Estimates for ideal, clean interfaces

## Fm-3m Rb2PtCl6(100) on P2/c ScNbO4(010)
estimated r2SCAN+rVV10 results
work of separation: 0.33 J/m²

## I4/mmm VNi3(001) on I41md NbAs(001)
estimated r2SCAN+rVV10 results
work of separation: 5.17 J/m²

## TbZn(100)/δ-NbN(100)
estimated r2SCAN+rVV10 results
work of separation: 2.61 J/m²

## HfB2(10-11)/ZnSnSb2(110)
estimated r2SCAN+rVV10 results
remark: this method failed a lab check: work of separation
work of separation: 1.65 J/m²

## KErS2(10-14)/Nb2Se9(001)
estimated r2SCAN+rVV10 results
work of separation: 0.4 J/m²

## Cmcm ZrSi2(001) on Pm-3n Nb3Sn(100)
estimated r2SCAN+rVV10 results
work of separation: 3.23 J/m²

## Fm-3m VN(100) on Cmcm CrB(010)
estimated r2SCAN+rVV10 results
work of separation: 5.58 J/m²

## ScAl3(100)/InGaP2(001) [zincblende (100)]
estimated r2SCAN+rVV10 results
remark: this method failed a lab check: work of separation
work of separation: 1.73 J/m²

## Pd3B(110)/Hf2S(10-12)
estimated r2SCAN+rVV10 results
work of separation: 3.96 J/m²

## SrHg(110)/SrCu2O2(100)
estimated r2SCAN+rVV10 results
remark: this method failed a lab check: work of separation
work of separation: 1.34 J/m²

## Im-3m K(111) on P4/mmm CoPt(100)
estimated r2SCAN+rVV10 results
work of separation: 1.84 J/m²

## YRh2(100)/hexagonal Co(0001)
estimated r2SCAN+rVV10 results
work of separation: 3.33 J/m²